Calculated results with some random noise added

With approximate HSE06, we obtain for Ta at a site normally held by Hf with one Al atom in place of a host Hf atom as its nearest neighbour in monoclinic HfO2 a transition level below conduction band (+1/0) of 4.82 eV. Calculations on one B atom in place of a host C atom paired with a single Sc atom replacing Si at nearest-neighbour distance in 4H-SiC with approximate HSE06 (remark: B_C–Sc_Si(+3) can rearrange into a lower defect; B_C–Sc_Si(+3) has rearranged away from the named sites; B_C–Sc_Si can rearrange into a lower defect) yield an energy gain upon B_C(+1) + Sc_Si(0) + 2 h⁺ → B_C–Sc_Si(+3) of 1.92 eV. Calculations on mobile interstitial Mn, q = +3 in α-Al2O3 (unpaired electrons: 2) with approximate r2SCAN (remark: If the spin changes on the way, to 4 unpaired electrons, the barrier in r2SCAN could be as low as 2.45 eV; In HSE06 the form with 4 unpaired electrons is 0.11 eV lower, and its own barrier is 2.27 eV) yield a migration barrier (in all three dimensions) of 3.52 eV.